Estimated by a model fitted to DFT

Formula  Theory  Remark  Result
tetragonal MgF₂(100) covered by B1 ThSe(100)  ML-r2SCAN+rVV10  this method failed a lab check: work of separation  work per unit area to separate the interface into two free surfaces 0.56 J/m^2
P4/mmm MnPt(001) on Cmcm Fe3Al2Si4(021)  ML-r2SCAN+rVV10  -  work per unit area to separate the interface into two free surfaces 3.74 J/m^2
PbO(001) with a Sr(111) overlayer  ML-r2SCAN+rVV10  this method failed a lab check: a work of adhesion's change between two substrates  reversible work per unit area to separate the interface into two free surfaces 0.43 J/m^2
orthorhombic Hf₃AlN(001) covered by tetragonal ZrSiSe(001)  ML-r2SCAN+rVV10  -  work per unit area to separate the interface into two free surfaces 1.68 J/m^2